1. tetragonal Ni9Mn2Ge (P4/mmm): ML-r2SCAN meta-GGA Debye characteristic temperature 493 K
2. trigonal TbY2Sc3Si2Ir2 (P3m1): ML-r2SCAN meta-GGA Debye characteristic temperature 293 K
3. tetragonal OPt6Sc (P4/mmm): ML-r2SCAN meta-GGA Debye characteristic temperature 277 K
4. hexagonal SnGa3Zn3 (P6_3/mmc): ML-r2SCAN meta-GGA Debye characteristic temperature 192 K
5. Ti2FeRh3 (R-3m): ML-r2SCAN meta-GGA Debye characteristic temperature 407 K
6. Tb2GdTi6Ag3O18 (P-1): ML-r2SCAN meta-GGA Debye characteristic temperature 437 K
7. K3PdH5 (P4/mbm): ML-r2SCAN meta-GGA Debye characteristic temperature 260 K
8. monoclinic Sn4PtRh3 (Pm): ML-r2SCAN meta-GGA Debye characteristic temperature 265 K
9. orthorhombic AlSc3O (Cmcm): ML-r2SCAN meta-GGA Debye characteristic temperature 590 K
10. Ta3V4Cd3N3 (C2/c): ML-r2SCAN meta-GGA Debye characteristic temperature 399 K
11. hexagonal Ag3Pt9B5 (P6_3/mmc): ML-r2SCAN meta-GGA Debye characteristic temperature 251 K
12. Ca3ScIn4 (P4/mmm): ML-r2SCAN meta-GGA Debye characteristic temperature 248 K
13. monoclinic Sn4Ho2CN6 (P2_1/c): ML-r2SCAN meta-GGA Debye characteristic temperature 416 K
14. orthorhombic ZnTbAs (Pnma): ML-r2SCAN meta-GGA Debye characteristic temperature 299 K
15. orthorhombic AgCu3Ca4 (Pmm2): ML-r2SCAN meta-GGA Debye characteristic temperature 250 K
16. Zr2V3Al (R-3m): ML-r2SCAN meta-GGA Debye characteristic temperature 367 K
17. hexagonal Pb5Ni7V2Dy3 (P-62m): ML-r2SCAN meta-GGA Debye characteristic temperature 233 K
18. ScGa2 (R-3): ML-r2SCAN meta-GGA Debye characteristic temperature 379 K
19. hexagonal BiIn3Ce2Ba12 (P6_3/mmc): ML-r2SCAN meta-GGA Debye characteristic temperature 127 K
20. tetragonal Ba2Cd2Ge2RuAu4 (I-4m2): ML-r2SCAN meta-GGA Debye characteristic temperature 175 K
21. YPtZn11 (C2/m): ML-r2SCAN meta-GGA Debye characteristic temperature 321 K
22. SnTi (Cmcm): ML-r2SCAN meta-GGA Debye characteristic temperature 298 K
23. hexagonal Zr8Pd (P6/mmm): ML-r2SCAN meta-GGA Debye characteristic temperature 274 K
24. monoclinic In3Lu10Ca3N2 (C2/m): ML-r2SCAN meta-GGA Debye characteristic temperature 252 K